compound & space group & method & remark & result \\
\hline
AlMgSeO6 & No. 8 & ML-r²SCAN+U & - & hole effective mass 5.1 m₀ \\
RbTlIrF6 & No. 5 & ML-HSE06 & - & estimated VBM–CBM gap 2.14 eV \\
PbTi on amorphous ZrO2 & - & ML-r2SCAN & a learned potential made the glass & unrelaxed Wad 1.44 J m-2 \\
amorphous Nb76Si8C10P6 & - & ML-r2SCAN & a learned potential made the glass; the modulus is about 15% above a fully relaxed glass's & tensile modulus 161 GPa \\